Within ML-DFT-r2SCAN, Pd3Hg (space group P63/mmc) is found to have a shear modulus of 33.6 GPa.
Cmcm Ta3N5(001) on R-3m RbSmSe2(0001) was studied in ML-r2SCAN+rVV10 (remark: this method failed a lab check), where its work of separation equals 0.36 J/m².